# Values estimated by a neural network (not first-principles results)

With ML-r2SCAN+rVV10, we obtain for MoS$_2$ (0001) (P6$_3$/mmc)/NdMg$_2$ (100) (Fd-3m) (remark: this method failed a lab check) an ideal work of separation of 1.25 J/m^2.
With ML-r2SCAN+rVV10, we obtain for Ar (100) (Fm-3m)/CdS (110) (F-43m) (remark: this method failed a lab check) an ideal work of separation of 0.12 J/m^2.
Calculations on Bi$_2$Mg$_4$O$_9$ (space group R-3c, #167) with ML-DFT-r2SCAN yield a r2SCAN-calculated ε$_{inf}$ of 4.22.
Calculations on the KAgCuC$_4$O$_{10}$(001) surface (space group P-1, #2) (from the bulk band edges) with ML-DFT-HSE06 yield an ionization potential of 7.39 eV.
Calculations on TlIn26P27 (space group F-43m) with ML-r2SCAN+rVV10 yield an electron effective mass m* of 0.084 m_0.
With ML-HSE06 with spin–orbit coupling, we obtain for SiGe (Ge content 28.125%)/SiSn (Sn content 6.25%), pseudomorphic on Si$_{0.75}$Ge$_{0.25}$(001) (remark: this method failed a lab check) an electron barrier from Si$_{0.71875}$Ge$_{0.28125}$ into Si$_{0.9375}$Sn$_{0.0625}$ of -0.10 eV.
Calculations on YGa$_2$O$_5$ (space group Pnnm, #58) with ML-r2SCAN+U yield a predicted band-gap energy of 3.30 eV.
Calculations on La0.5Y0.5Al0.5In0.5O3/BaZr0.75Ti0.25O3 on LaInO3(001) with an ML model of a dielectric-dependent hybrid with spin–orbit coupling (remark: this method failed a lab check) yield an electron barrier from La$_{0.5}$Y$_{0.5}$Al$_{0.5}$In$_{0.5}$O$_3$ into BaZr$_{0.75}$Ti$_{0.25}$O$_3$ of -1.57 eV.
With ML-DFT-HSE06, we obtain for CaMgGe2O4 (space group P4/m) a predicted band-gap energy of 2.76 eV.
Calculations on a-Ge-Te-Se (37 at.% Te and 3 at.% Se, balance Ge) with ML-r2SCAN+D3 (remark: a learned potential made the glass) yield a predicted E$_g$ (without band tails) of 1.03 eV.
Calculations on amorphous germanium tantalum lutetium oxide (Ta/(Ge+Ta+Lu) = 0.33, Lu/(Ge+Ta+Lu) = 0.28) with ML-r2SCAN with HSE06's shift (remark: a learned potential made the glass; this method failed a lab check) yield a predicted optical band gap (Tauc) of 4.97 eV.
Calculations on magnesium metasilicate (space group C2/c, #15) with ML-DFT-r2SCAN yield a high-frequency dielectric constant of 2.70.
Calculations on the Hf$_5$In$_3$(0001) surface (space group P6$_3$/mcm, #193) with ML-DFT-r2SCAN yield a work function φ of 3.60 eV.
Calculations on CsBaTaSe$_4$ (space group P2$_1$/m, #11) with ML-r2SCAN+rVV10 yield an E$_f$ of -1.56 eV/atom.
With ML-r2SCAN+rVV10, we obtain for MgSnOTe (space group R3c, #161) a bulk modulus B of 41.7 GPa.
With ML-DFT-r2SCAN, we obtain for Zr in dilute solid solution in ruthenium metal (space group P6$_3$/mmc, #194) an impurity solution energy relative to its pure element of -0.27 eV.
Calculations on ScGa2 on ZnO(0001) with ML-DFT-r2SCAN yield a γ$_{int}$ of -2.81 J/m^2.
With ML-r2SCAN, from the Fermi surface, we obtain for ScMnS$_2$ (space group P-3m1, #164) a mean plasma energy ħω_p of 2.51 eV.
Calculations on CeVS$_4$F (space group C2/m, #12) with ML-r2SCAN+U yield a bulk modulus B of 43.7 GPa.
Calculations on a missing Cu atom (v$_{\mathrm{Cu}}$) in Cu$_2$ZnSiGeSe$_3$ (space group Cm, #8) (in the growth environment that most promotes this defect) with ML-r2SCAN with HSE06 band edges (remark: further charges may be stable) yield a formation energy for E$_F$ in the middle of the band gap of 0.16 eV.
With ML-DFT-r2SCAN, we obtain for Zn5InGaPdPt7 (space group P4mm) a bulk modulus B of 190 GPa.
With ML-r2SCAN with HSE06 band edges, we obtain for a Mn substitutional on Sn (Mn$_{\mathrm{Sn}}$) in Sn$_2$SiO$_6$ (space group C2/c, #15) (remark: further charges may be stable) an acceptor level (−/0) above E$_v$ of 2.93 eV.
Calculations on PtSn (10-11) (P6$_3$/mmc)/MoO$_3$ (100) (Pnma) with ML-r2SCAN+rVV10 with HSE06 band edges (remark: this method failed a lab check) yield a Schottky barrier height for electrons of 0.27 eV.
With ML-r2SCAN+rVV10, we obtain for amorphous zinc gallium indium tin oxide (Ga/(Zn+Ga+In+Sn) = 0.32, In/(Zn+Ga+In+Sn) = 0.12, Sn/(Zn+Ga+In+Sn) = 0.06) (remark: a learned potential made the glass) an E of 102 GPa.
With ML-DFT-r2SCAN, we obtain for Sr$_2$MgSi$_4$B$_2$O$_{14}$ (space group I-42m, #121) a total (electronic + ionic) dielectric constant of 7.0.
With ML-r2SCAN+rVV10, we obtain for the Ga$_7$BTe$_4$S$_{16}$(001) surface (space group P2$_1$, #4) a surface energy per unit area of 0.24 J/m^2.
With an ML model of a dielectric-dependent hybrid with spin–orbit coupling, we obtain for β-Ga$_2$O$_3$/β-AlGaO$_3$, pseudomorphic on β-Al$_{1.5}$Ga$_{0.5}$O$_3$(−201) (remark: this method failed a lab check) an electron barrier from β-Ga$_2$O$_3$ into β-AlGaO$_3$ of 0.94 eV.
With ML-r2SCAN+rVV10 with HSE06 band edges, we obtain for Al(001) on Y2SiO5(−111) (X2 oxyorthosilicate structure) a Schottky barrier height for electrons of 2.24 eV.
With ML-r2SCAN+D3, we obtain for a-Te-As-Se (31 at.% As and 15 at.% Se, balance Te) (remark: a learned potential made the glass) a predicted E$_g$ (without band tails) of 1.06 eV.
Calculations on La$_2$BeSiO$_6$ (space group Fm-3m, #225) with ML-DFT-HSE06 yield an E$_f$ of -3.16 eV/atom.
With ML-DFT-r2SCAN, we obtain for Be$_4$MgAl$_2$Si$_3$O$_{14}$ (space group P-31m, #162) a high-frequency dielectric constant of 2.85.
Calculations on BaSr2As2 (space group P-62c) (temperature: 300) with ML-DFT-r2SCAN yield an isotopically pure average lattice thermal conductivity at 300 K (r2SCAN, BTE) of 1.30 W/m-K.